Estimated by a model fitted to DFT

| compound | method | remark | work of separation W_sep [J m⁻²] |
|---|---|---|---|
| Zn(0001) on MoB(110) (α-MoB structure) | surrogate r²SCAN+rVV10 | this method has passed no lab check, and failed one on pairs that react | 2.46 |
| Ti₂N(110) with a Ti(101̄1) overlayer | surrogate r²SCAN+rVV10 | - | 4.33 |